Estimates, from a fitted model

Columns: ML-estimated shear modulus [GPa]; ML-estimated bulk modulus B [gigapascals]; ML-estimated thermal conductivity [W/(m K)]
CoH2, 67, 145, 25
AgInSTe, 14.4, 43.2, 0.8
ordered Mg2Si0.5Ge0.5, 47.4, 54, 4.1
Zr4Co3C6 (P63/mmc), 121, 222, 15
HgH, 8.2, 20.7, 10
W0.9Mo0.1, 160, 310, 120
SrNi5 intermetallic, 56, 118, 36
Cr2SCl, 26.8, 52, 3.5